Estimates, from a fitted model

For each compound: ML-estimated electrical resistivity [microhm-centimetres]; ML-estimated Debye temperature θ_D [K]; ML-estimated volume per atom [Å³]; ML-estimated enthalpy of formation ΔH_f [eV atom⁻¹]
NdMg₃Ni₉Pd is 39.2 360 13.91 -0.30
Pr₂SbN [P6₃/mmc, no. 194] is 112 260 25.0 -1.4
LiTi₂AlSi₃ is 52 620 14.79 -0.54
GeCrO₂ is 30.2 470 11.76 -1.7
Nb₂AlTi is 74 320 17.21 -0.24
ErSi3Mo is 108 440 16.35 -0.60
Pt₀.₉₅Sn₀.₀₅ is 20.6 230 15.38 -0.02
Ta₀.₆₄Mo₀.₃₆ is 13.3 300 17.07 -0.15